Estimates for ideal, clean interfaces

Compound, Method, Remark, Interfacial work of separation [J/m^2]
I4₁/amd YSi₂(101)/P4₂/mnm SnO₂(100) interface, surrogate r²SCAN+rVV10, this method failed a lab check: work of separation, 2.68
Pm-3n Nb3Au(110) on P63mc Ru7B3(11-20), surrogate r²SCAN+rVV10, -, 5.4
Fd-3m LaRh₂(100)/P4₂/n Zr₃Si(100) interface, surrogate r²SCAN+rVV10, -, 3.89
Fm-3m NiO(100)/I4/mmm XeF₂(101) interface, surrogate r²SCAN+rVV10, -, 1.13
Pm-3m PrCd(111)/Pm-3m Pd₃Sn(100) interface, surrogate r²SCAN+rVV10, -, 3.32
Fm-3m CoSi₂(110)/P4/nmm LaSF(001) interface, surrogate r²SCAN+rVV10, this method failed a lab check: work of separation, 1.09
R-3m Ti₈C₅(01-15)/Imm2 Cu₂GeTe₃(010) interface, surrogate r²SCAN+rVV10, -, 2.34
Pnma Cr3C2(001) on C2/m Sr2Ru3O10(100), surrogate r²SCAN+rVV10, -, 3.44
Cmcm HfSi2(001) on Fm-3m Ag(100), surrogate r²SCAN+rVV10, -, 2.01
Fm-3m InTe(111)/P6₃/mmc La(0001) interface, surrogate r²SCAN+rVV10, -, 1.92
Im-3m Li(100) on Pnma SrRuO3(010), surrogate r²SCAN+rVV10, -, 3.32
P-6m2 ZrTe(10-10)/P2₁/m Bi₂In₄S₉(001) interface, surrogate r²SCAN+rVV10, this method failed a lab check: work of separation, 0.5
Pm-3m ZrRu(100) on P42/mnm TiO2(100), surrogate r²SCAN+rVV10, this method failed a lab check: work of separation, 2.81
P2₁/m TiS₃(001)/Pbcm CaNb₂O₄(011) interface, surrogate r²SCAN+rVV10, -, 1.32
AgMg(110) on W-ended W2B(001) (CuAl2 structure), surrogate r²SCAN+rVV10, "this method has passed no lab check, and failed one on pairs that react", 3.25
P6₃/mmc Ti₂AlC(0001)/R-3m TlErS₂(0001) interface, surrogate r²SCAN+rVV10, this method failed a lab check: work of separation, 1.39
P6₃/mmc Ti₂InN(10-10)/Fm-3m Pd(100) interface, surrogate r²SCAN+rVV10, -, 2.86
P6/mmm LaZn₅(0001)/Pnnm FeAs₂(001) interface, surrogate r²SCAN+rVV10, this method failed a lab check: work of separation, 2.31
Fm-3m CsF(110)/I-42d CuGaTe₂(110) interface, surrogate r²SCAN+rVV10, -, 0.63
NiGe(111) with an Ir(001) overlayer, surrogate r²SCAN+rVV10, "this method has passed no lab check, and failed one on pairs that react", 4.33
Fd-3m CoAl₂O₄(100)/P2₁/c Pb₂O₃(10-1) interface, surrogate r²SCAN+rVV10, -, 1.44
Fm-3m Ac(111)/P-3m1 La₂O₃(0001) interface, surrogate r²SCAN+rVV10, this method failed a lab check: work of separation, 1.38
Fd-3m MgAl₂O₄(100)/R-3m Ba₂NF(10-14) interface, surrogate r²SCAN+rVV10, -, 1.84
P6₃/mmc AuSn(10-10)/Fm-3m YSe(100) interface, surrogate r²SCAN+rVV10, -, 1.05
Fm-3m TiN(100)/R3m Sb₂TeSe₂(0001) interface, surrogate r²SCAN+rVV10, this method failed a lab check: work of separation, 0.58
P4/mmm BaNb₄O₆(001)/Fm-3m LiI(110) interface, surrogate r²SCAN+rVV10, this method failed a lab check: work of separation, 0.41
Fm-3m Co(110)/P3₁21 GeO₂(01-11) interface, surrogate r²SCAN+rVV10, this method failed a lab check: work of separation, 1.9
P6₃/mmc SrAgP(10-10)/F-43m ZnSe(110) interface, surrogate r²SCAN+rVV10, -, 0.5
P-3m1 HfTe₂(0001)/Pm-3m LaB₆(111) interface, surrogate r²SCAN+rVV10, -, 0.54
Fm-3m SrSe(100)/F-43m InAs(100) interface, surrogate r²SCAN+rVV10, -, 0.7
Fm-3m VN(100)/P4₂/mnm CrO₂(100) interface, surrogate r²SCAN+rVV10, -, 2.34
P2/c ScTaO₄(110)/Fd-3m C(110) interface, surrogate r²SCAN+rVV10, -, 1.42